# Values estimated by a neural network for materials that may not exist (not calculations)

ML-r2SCAN run on Rb2CdZnP2 (space group P1) finished: high-frequency dielectric constant ε∞ (r2SCAN) = 6.92
ML-r2SCANh run on CuNb3O8 (space group P2_1/c) finished: electronic contribution to the dielectric constant = 7.07
ML-HSE06 run on Ba2In2O7Sr2 (space group P1) finished: electronic contribution to the dielectric constant = 3.74
ML-HSE06 run on Ba3Si2Ge3S12 (space group P21/c) finished: electronic contribution to the dielectric constant = 4.72
ML-r2SCAN+rVV10 and HSE06 run on Ra(O2)F3 (space group P-1) finished: electronic contribution to the dielectric constant = 2.61
ML-r2SCAN and r2SCAN+rVV10 run on Cd8CuHgTe10 (space group I-4) finished: electronic contribution to the dielectric constant = 9.5
ML-HSE06 run on Ba3Cl2O5Re (space group Cmcm) finished: electronic contribution to the dielectric constant = 3.22
ML-r2SCAN run on ZnBe2S3 (space group Cmc21) finished: electronic contribution to the dielectric constant = 5.09
ML-r2SCAN run on Gd2HfLi4O8 (space group P4_1) finished: high-frequency dielectric constant ε∞ (r2SCAN) = 3.87
ML-HSE06 run on BaO6SiTe (space group P312) finished: electronic contribution to the dielectric constant = 3.05
ML-r2SCAN run on SeSnTe (space group P2_1/c) finished: high-frequency dielectric constant ε∞ (r2SCAN) = 8.2
ML-HSE06 run on Cd2MgP2 (space group P-3m1) finished: electronic contribution to the dielectric constant = 10.9